Machine-learning estimates, not calculations

Formula, Theory, Remark, Interfacial work of separation [J/m²]
β-Zr2N2S (0001) with a 4H SiC (0001)A overlayer, ML-r²SCAN+rVV10, -, 4.09
monoclinic Nb2O5 (100) with a MAX-phase Zr2InN (0001) overlayer, ML-r²SCAN+rVV10, this method failed a lab check: work of separation, 4.35
cubic PmPo (100) with an orthorhombic SrSn (001) overlayer, ML-r²SCAN+rVV10, -, 0.87
I4/mmm TaNi2(110) on P63/mmc Ru(10-10), ML-r²SCAN+rVV10, -, 5.8